Approximate values from a learned model for real and hypothetical materials (not calculations):

Cs2SnBr2F4(001) surface [#139] by ML-DFT (r2SCAN) -> specific surface energy 0.08 J/m^2
CaLaGeF [#146], at 300 K by ML-DFT (r2SCAN) -> lattice thermal conductivity κ_pure of isotopically pure material 2.14 W/m·K
Ba4HfAs4(100) surface [#137], from the bulk band edges by ML-hybrid DFT (HSE06) -> IP 3.33 eV
NaCa2Y2AsS4 [#12] by ML-DFT (r2SCAN) -> effective mass of electrons 0.39 m_e
ordered AlSb0.5P0.5 [#156] by ML-r²SCAN+rVV10 -> isotopically pure average lattice thermal conductivity at 300 K (r2SCAN, BTE) 35 W/m·K
Ti3AuSb5 [#194] by ML-r²SCAN+rVV10 -> predicted band gap 0.00 eV
Ti3Ni2Sn3 [#156] by ML-r²SCAN+rVV10 -> bulk modulus 126 GPa
YNi4P3 [#123] by ML-DFT (r2SCAN) -> Drude plasma frequency 4.84 eV
LaAg8Ga4 [#139] by ML-DFT (r2SCAN) -> Drude plasma frequency 4.78 eV
bilayer TaFeTe4 by ML-r²SCAN+rVV10 (remark: this method failed a lab check) -> ideal work of separation 0.360 J/m^2
interface between Ir(001) and LaPO4(001) (monazite type) by ML-r²SCAN+rVV10 with HSE06 band edges -> n-type barrier height 3.94 eV
V3Ta13 [#38] by ML-DFT (r2SCAN) -> predicted band gap 0.00 eV